Approximate values from a learned model.

When monoclinic KGaTe2 (space group C2/c) is calculated with ML-r2SCAN+rVV10, the formation energy is -0.82 eV per atom.

When tetragonal Ni9Al2Te (space group P4/mmm) is calculated with ML-hybrid DFT (HSE06), the predicted band gap is 0.00 eV.

When a dilute Cr solute in Ge (space group R-3m) is calculated with ML-r2SCAN+rVV10, the heat of solution from its element is 1.45 eV.

We ran ML-DFT (r2SCAN) on Ba2InGa4Al3 (space group P-4m2) and found that its bulk modulus is 53 GPa.

We ran ML-r2SCAN+U and HSE06 on cubic Mg6VO8 (space group Fm-3m) and found that its static dielectric constant is 10.5.

When non-crystalline Te-Si-Ga-Sb (27 at.% Si, 9 at.% Ga and 7 at.% Sb, balance Te) is calculated with ML-hybrid DFT (HSE06) (remark: a learned potential made the glass), the predicted gap without tail states is 1.69 eV.

We ran ML-DFT (r2SCAN) on the (001) surface of Zr3Si2AsTe3 (space group Pmmn) and found that its work function is 4.92 eV.

We ran ML-DFT (r2SCAN) on triclinic Ba9Sr6O10 (space group P-1) and found that its formation energy is -2.28 eV per atom.